# Values estimated by a neural network for real and hypothetical materials

F5 K1 Pb1 [#15] by ML-r2SCAN meta-GGA → hole mass 10 m_e
Co1 O7 P2 Zn1 [#5] by ML-r2SCAN+U → hole mass 13 m_e